According to ML-r2SCAN+rVV10, a (0001)-oriented surface of NaNdSe2 (space group #166) (remark: 4f levels left out) has a valence band maximum below the vacuum level of 3.8 eV.

At the ML-r2SCAN+rVV10 with HSE06 band edges level, the NbN(100)/single-layer GeSe contact (remark: this method failed a lab check) shows a Φ_Bn of 0.5 eV.